Rb₂SnI₂Cl₄ in I4/mmm; ML-r²SCAN+rVV10; CBM effective mass: 0.42 m_e
Ca(111) on Zr-ended SrZrO3(101) (orthorhombic perovskite structure); ML-r²SCAN+rVV10 with HSE06 band edges; Schottky barrier Φn: 0.46 eV